These calculated values have been blurred a little, so none is exact.

At the approximate DFT (r2SCAN) level, the Eb (B_Ga⁰ + Fᵢ⁰ ⇌ (B_Ga–Fᵢ)⁰, positive means attraction) for fluorine in an interstitial position neighboring boron on the gallium site in GaN (remark: B_Ga–F_i can rearrange into a lower defect; F_i can rearrange into a lower defect) is 1.43 eV.
For titanium on the hafnium site neighboring aluminum on the zirconium site in HfZrO₄ (Pc, an ordered alloy), the approximate hybrid DFT (HSE06) Eb (Al_Zr⁰ + Ti_Hf⁰ ⇌ (Al_Zr–Ti_Hf)⁰, positive means attraction) is about 0.4 eV.
The approximate hybrid DFT (HSE06) number for the Eb (EF at midgap, positive means attraction) of strontium on the hafnium site neighboring niobium on the hafnium site in monoclinic HfO₂ is about 0.46 eV.
The approximate hybrid DFT (HSE06) Eb (N_O⁵⁺ + Hᵢ¹⁺ ⇌ (N_O–Hᵢ)⁶⁺, positive means attraction) for N on O's site next to interstitial H in HfO2 (Pca21) (remark: the host may rearrange around N_O–H_i(+6); N_O–H_i(+6) may not be converged; the host may rearrange around N_O(+5); N_O(+5) may not be converged) is about -0.4 eV.
In this work, the Eb (N_O¹⁻ + N_O¹⁻ ⇌ (N_O–N_O)²⁻, positive means attraction) for N on O's site next to N on O's site in cubic Sc2O3 (Ia-3) at the approximate PBE0 level is -0.32 eV.
In this work, the Eb (EF at the VBM, positive means attraction) for an arsenic vacancy neighboring beryllium on the boron site in zinc-blende BAs (remark: Be_B–v_As can rearrange into a lower defect; v_As(+1) can rearrange into a lower defect) at the approximate hybrid DFT (HSE06) level is 1.43 eV.
Checked the approximate hybrid DFT (HSE06) Eb (Fermi level at the host's own trapped hole's level, positive means attraction) for Be on Ga's site next to Li on Ga's site in beta-Ga2O3 (C2/m) (remark: the host may rearrange around Be_Ga–Li_Ga(+2)) and got about 0.74 eV.
For the Eb (F_O¹⁺ + N_O⁵⁺ ⇌ (F_O–N_O)⁶⁺, positive means attraction) for nitrogen on the oxygen site neighboring fluorine on the oxygen site in rutile SnO₂ (P4₂/mnm) (remark: F_O–N_O(+6) can rearrange into a lower defect; F_O–N_O(+6) may not be converged; the host may rearrange around F_O–N_O(+6); N_O(+5) can rearrange into a lower defect; N_O(+5) may not be converged; the host may rearrange around N_O(+5)), the approximate PBE0 value is -0.50 eV.
The approximate hybrid DFT (HSE06) data give the Eb (V_O²⁺ + Hᵢ¹⁺ + 2 e⁻ ⇌ (V_O–Hᵢ)¹⁺, positive means attraction) for hydrogen in an interstitial position neighboring an oxygen vacancy in anatase TiO₂ (I4₁/amd) (remark: the atom fills the vacancy) as 0.74 eV.
The approximate DFT (r2SCAN) Eb (Cl_O³⁺ + Nb_Zr¹⁺ ⇌ (Cl_O–Nb_Zr)⁴⁺, positive means attraction) for niobium on the zirconium site neighboring chlorine on the oxygen site in m-ZrO₂ (remark: the host may rearrange around Cl_O(+3)) is about -0.71 eV.
